1. junction between gallium antimonide and InSb0.5P0.5, (001) orientation, at the in-plane lattice constant of InP: ML-HSE06 with spin–orbit coupling (remark: this method failed a lab check) electron barrier from the first layer into the second -0.50 eV
2. Si0.625Ge0.375/Si0.6875Ge0.3125 on Si0.75Ge0.25(110): ML-HSE06 with spin–orbit coupling (remark: this method failed a lab check) electron barrier from the first layer into the second -0.02 eV